formula & space group & case & method & remark & result \\
\hline
Fm-3m SrF$_{2}$ (111)/Pnnm InS (101) & - & - & ML-r²SCAN+rVV10 with HSE06 band edges & - & band offset VBM(SrF$_{2}$) − VBM(InS) -4.73 eV \\
In$_{0.5}$Ga$_{0.5}$As$_{0.9375}$P$_{0.0625}$/AlAs$_{1-x}$Sb$_{x}$ (x = 0.5) heterojunction (substrate: InP(001)) & - & - & ML-HSE06+SOC & this method failed a lab check & band offset CBM(AlAs$_{0.5}$Sb$_{0.5}$) − CBM(In$_{0.5}$Ga$_{0.5}$As$_{0.9375}$P$_{0.0625}$) 0.84 eV \\
Ca$_{9}$Nb$_{7}$O$_{24}$ & #148 & - & ML-GGA-PBEsol & - & formation energy per atom -2.96 eV per atom \\
CuNb$_{4}$Se$_{8}$ & #12 & - & ML-r²SCAN+rVV10 & - & plasma energy ħω_p 2.00 eV \\
(13-41)-oriented Nb$_{6}$ScTc$_{7}$ surface & #148 & - & ML-r²SCAN & - & surface energy γ 3.00 J m-2 \\
amorphous N71Al29 oxynitride with 19% N & - & - & ML-r²SCAN with HSE06's shift & a learned potential made the glass; this method failed a lab check & predicted E$_{g}$ (Tauc) 4.36 eV \\
Al$_{6}$LaZn$_{2}$ & #123 & - & ML-r²SCAN & - & bulk modulus B 79 GPa \\
Hf$_{7}$Os$_{8}$Sc & #139 & - & ML-r²SCAN & - & G 128 GPa \\
La$_{4}$N$_{10}$W$_{3}$ & #139 & - & ML-r²SCAN & - & G 106 GPa \\
BaP$_{2}$ & #14 & lanthanum-for-barium substitution & ML-DD-RSH-CAM & further charges may be stable & E(0/+) - E$_{VBM}$ 1.32 eV \\
As$_{4}$BrCsO$_{6}$ & #191 & - & ML-r²SCAN+rVV10 & - & average electron effective mass 0.61 m_0 \\
(10-17)-oriented Cr$_{3}$Pt$_{4}$W surface & #166 & - & ML-r²SCAN & - & work function 4.65 eV \\
(100)-oriented SbSi$_{3}$Zr$_{2}$ surface & #63 & - & ML-r²SCAN & - & work function 4.45 eV \\
ClCuK$_{4}$O$_{15}$V$_{5}$ & #75 & - & ML-r²SCAN and HSE06 & - & static dielectric constant κ 10.3 \\
R3m NiS (11-20) deposited on Pnma BeAl$_{2}$O$_{4}$ (100), fit 3 & - & - & ML-r²SCAN+rVV10 with HSE06 band edges & this method failed a lab check & n-type Schottky barrier 5.58 eV \\
(010)-oriented C$_{4}$I$_{2}$O$_{4}$Ru surface & #15 & - & ML-r²SCAN+rVV10 & - & VBM depth below vacuum 6.22 eV \\
Ca$_{2}$Cl$_{5}$F$_{5}$Pt$_{2}$ & #115 & - & ML-r²SCAN & - & average electron effective mass 0.64 m_0 \\
MgN4 & P21/c & Mg migration by the vacancy mechanism, charge: 2, path: the easiest & ML-HSE06 on a learned potential's paths & - & E$_{m}$ 1.39 eV \\
amorphous Zr46Ti21La20Bi13 oxide & - & - & ML-r²SCAN+rVV10 & a learned potential made the glass & Young's modulus E 106 GPa \\
(103)-oriented HfNiTaW$_{2}$ surface & #47 & - & ML-r²SCAN & - & F adsorption energy (r2SCAN) -2.43 eV \\
I41/a NbO2(100) on R-3m Al4C3(0001) & - & - & ML-r²SCAN+rVV10 with HSE06 band edges & - & band offset VBM(NbO$_{2}$) − VBM(Al$_{4}$C$_{3}$) -0.07 eV \\
Al$_{0.47}$Nb$_{0.26}$Hf$_{0.21}$Ba$_{0.06}$O$_{1.835}$ glass & - & - & ML-r²SCAN+rVV10 & a learned potential made the glass & mass per unit volume 5.24 g/cm³ \\
Zr$_{3}$Co/CdZnTe$_{2}$ (001) Schottky junction & - & - & ML-r²SCAN & - & areal energy density of the interface -0.15 J m-2 \\
R-3m KPrS$_{2}$ (10-14) covered by P6$_{3}$/mmc SrCuAs (10-10) & - & - & ML-r²SCAN+rVV10 & this method failed a lab check & interface separation energy 0.65 J m-2 \\
Sr$_{x}$Ca$_{1-x}$HfO$_{3}$ (x = 0.5)/PbSn$_{x}$Ti$_{1-x}$O$_{3}$ (x = 0.75) heterojunction (substrate: SrTiO$_{3}$(001)) & - & - & an ML model of a dielectric-dependent hybrid+SOC & this method failed a lab check & band offset CBM(PbSn$_{0.75}$Ti$_{0.25}$O$_{3}$) − CBM(Sr$_{0.5}$Ca$_{0.5}$HfO$_{3}$) -2.09 eV \\
KRb7Au4F20 & R-3m & - & ML-r²SCAN & - & high-frequency relative permittivity 2.29 \\
In$_{0.8}$W$_{0.12}$Ga$_{0.08}$O$_{1.68}$ glass & - & - & ML-r²SCAN+rVV10 & a learned potential made the glass & formation energy -1.88 eV per atom \\
CsReSnBrO4 & P-1 & - & ML-r²SCAN+rVV10 & - & effective mass (holes) 5.6 m_0 \\
amorphous Cu74La17Si9 oxide & - & - & ML-r²SCAN+rVV10 & a learned potential made the glass & formation energy -1.89 eV per atom \\
In$_{0.48}$Sn$_{0.35}$Si$_{0.17}$O$_{1.76}$ glass & - & - & ML-r²SCAN+rVV10 & a learned potential made the glass & mass per unit volume 6.04 g/cm³ \\
(100)-oriented Al$_{4}$C$_{4}$Th surface & #85 & from the bulk band edges & ML-r²SCAN & - & VBM depth below vacuum 3.57 eV \\
(013)-oriented AlFS surface & #62 & - & ML-r²SCAN+rVV10 & - & surface energy γ 0.64 J m-2 \\